Machine-learning estimates, not calculations

According to ML-r2SCAN+rVV10, MoP(10$\bar{1}$1) (P$\bar{6}$m2) on a Pm(0001) (P6$_3$/mmc) substrate has a work of separation of 3.21 J m-2. At the ML-r2SCAN+rVV10 level, TaP(001) (I4$_1$md) on a NiGe(001) (Pnma) substrate shows a work of separation of 4.11 J m-2. At the ML-r2SCAN+rVV10 level, NbRh$_3$(100) (Pm$\bar{3}$m) on an ErMg(110) (Pm$\bar{3}$m) substrate shows a work of separation of 4.15 J m-2. At the ML-r2SCAN+rVV10 level, Bi(0001) (R$\bar{3}$m) on a CaMg$_2$Bi$_2$(0001) (P$\bar{3}$m1) substrate (remark: this method failed a lab check: work of separation) shows a work of separation of 0.62 J m-2. At the ML-r2SCAN+rVV10 level, Ni$_2$B(101) (I4/mcm) on a MgPd(100) (Pm$\bar{3}$m) substrate shows a work of separation of 3.61 J m-2. At the ML-r2SCAN+rVV10 level, P4/mbm Hf3Si2(100) on Pnma GeS(001) (remark: this method failed a lab check: work of separation) shows a work of separation of 2.71 J m-2. According to ML-r2SCAN+rVV10, AuSn$_4$(010) (Ccce) on a Sr$_2$Nb$_5$O$_9$(001) (P4/mmm) substrate has a work of separation of 1.01 J m-2. According to ML-r2SCAN+rVV10, P63/mmc Co(10-10) on P4/nmm SmSF(001) (remark: this method failed a lab check: work of separation) has a work of separation of 1.81 J m-2. According to ML-r2SCAN+rVV10, V(110) on N-terminated MoN(11$\bar{2}$0) (remark: this method has passed no lab check, and failed one on pairs that react) has a work of separation of 4.71 J m-2. According to ML-r2SCAN+rVV10, Os(0001) on CaO(001) (remark: this method failed a lab check: a work of adhesion's change between two substrates) has a work of separation of 0.98 J m-2. At the ML-r2SCAN+rVV10 level, VN(100) (Fm$\bar{3}$m) on a ScPtSb(100) (F$\bar{4}$3m) substrate (remark: this method failed a lab check: work of separation) shows a work of separation of 1.32 J m-2. According to ML-r2SCAN+rVV10, SiS$_2$(110) (Ibam) on a SrBi$_2$Ta$_2$O$_9$(100) (Cmc2$_1$) substrate has a work of separation of 0.24 J m-2. According to ML-r2SCAN+rVV10, La$_{10}$Si$_8$O$_3$(10$\bar{1}$0) (P6/mmm) on a FeSe$_2$(010) (Pnnm) substrate (remark: this method failed a lab check: work of separation) has a work of separation of 1.88 J m-2. At the ML-r2SCAN+rVV10 level, BeS(111)A (F$\bar{4}$3m) on a BN(0001) (P6$_3$/mmc) substrate shows a work of separation of 0.41 J m-2. At the ML-r2SCAN+rVV10 level, Ru(0001) (P6$_3$/mmc) on a K$_2$SnCl$_6$(111) (Fm$\bar{3}$m) substrate (remark: this method failed a lab check: work of separation) shows a work of separation of 0.93 J m-2. At the ML-r2SCAN+rVV10 level, Cd(0001) on MgB$_2$(10$\bar{1}$1) (remark: this method has passed no lab check, and failed one on pairs that react) shows a work of separation of 1.22 J m-2. At the ML-r2SCAN+rVV10 level, BaO(100) (Fm$\bar{3}$m) on a SrMoO$_4$(001) (I4$_1$/a) substrate shows a work of separation of 0.68 J m-2. At the ML-r2SCAN+rVV10 level, CrO$_2$(110) (P4$_2$/mnm) on a CaSO$_4$(100) (Cmcm) substrate (remark: this method failed a lab check: work of separation) shows a work of separation of 1 J m-2. At the ML-r2SCAN+rVV10 level, LaZn$_5$(10$\bar{1}$0) (P6/mmm) on a TbMg(100) (Pm$\bar{3}$m) substrate shows a work of separation of 2.53 J m-2. At the ML-r2SCAN+rVV10 level, YPt$_2$(100) (Fd$\bar{3}$m) on a CuAl(001) (C2/m) substrate shows a work of separation of 3.19 J m-2. According to ML-r2SCAN+rVV10, P21/m MoTe2(001) on P63/mmc Cd(10-11) has a work of separation of 0.76 J m-2. According to ML-r2SCAN+rVV10, R-3 Mo3Te4(10-11) on Fm-3m CsH(100) (remark: this method failed a lab check: work of separation) has a work of separation of 0.46 J m-2. According to ML-r2SCAN+rVV10, Ni$_3$Ge(110) (Pm$\bar{3}$m) on a VTc(100) (Pm$\bar{3}$m) substrate has a work of separation of 5.31 J m-2. According to ML-r2SCAN+rVV10, GeTe(110) (Fm$\bar{3}$m) on a Pb$_2$ZrTiO$_6$(100) (I4mm) [perovskite (110)] substrate has a work of separation of 0.85 J m-2.